Surrogate-model predictions

Calculations on the F_{O}–Sr_{Si} complex in α-quartz SiO2 (P3_221) with ML-HSE yield an association energy (E_F at midgap, energy released on pairing) of 4.32 eV.
Calculations on the Re_{Ga}–V_{N} complex in wurtzite GaN (P6_3mc) with ML-predicted HSE yield an association energy ((Re_{Ga}-V_{N})⁻ from Re_{Ga}⁻ + V_{N}⁰, energy released on pairing) of 2.34 eV.
Calculations on the Na_{Al}–Y_{Al} complex in sapphire (Al2O3) with ML-estimated HSE yield an association energy (E_F at the VBM, energy released on pairing) of 0.14 eV.
With surrogate HSE, we obtain for the Al_{Si}–As_{Si} complex in β-Si3N4 an association energy ((Al_{Si}-As_{Si})⁺ from Al_{Si}⁰ + As_{Si}⁺, energy released on pairing) of 0.13 eV.
With surrogate HSE, we obtain for the P_{Hf}–Si_{Hf} complex in monoclinic HfO2 an association energy ((P_{Hf}-Si_{Hf})²⁻ from P_{Hf}⁻ + Si_{Hf}⁻, energy released on pairing) of 0.5 eV.
Calculations on the H_{i}–Mn_{i} complex in MgO (Fm-3m) with ML-HSE yield an association energy (neutral pair from neutral constituents, energy released on pairing) of 2.12 eV.
With ML-estimated HSE, we obtain for Br on O's site next to Na on Hf's site in HfZrO4 (Pc) (an ordered alloy) an association energy ((Br_{O}-Na_{Hf})⁰ from Br_{O}⁺ + Na_{Hf}⁻, energy released on pairing) of 1.67 eV.
Calculations on the Fe_{Ti}–Y_{Ti} complex in anatase TiO2 (I4_1/amd) with estimated HSE yield an association energy ((Fe_{Ti}-Y_{Ti})⁻ from Fe_{Ti}⁰ + Y_{Ti}⁻, energy released on pairing) of 0.11 eV.
Calculations on the Ag_{Si}–Ga_{Si} complex in diamond cubic Si with estimated HSE yield an association energy ((Ag_{Si}-Ga_{Si})⁺ from Ag_{Si}⁺ + Ga_{Si}⁻ + h⁺, energy released on pairing) of 1.28 eV.
Calculations on the Li_{Zn}–Nb_{Zn} complex in wurtzite ZnO with ML-HSE yield an association energy (E_F at the CBM, energy released on pairing) of 0.6 eV.
With surrogate HSE, we obtain for the Mn_{Si}–Y_{Zr} complex in ZrSiO4 (I4_1/amd) an association energy ((Mn_{Si}-Y_{Zr})³⁻ from Mn_{Si}²⁻ + Y_{Zr}⁻, energy released on pairing) of -0.63 eV.
Calculations on the Mn_{Ga}–Si_{As} complex in ZB GaAs with ML-HSE yield an association energy ((Mn_{Ga}-Si_{As})⁻ from Mn_{Ga}⁰ + Si_{As}⁻, energy released on pairing) of 0.17 eV.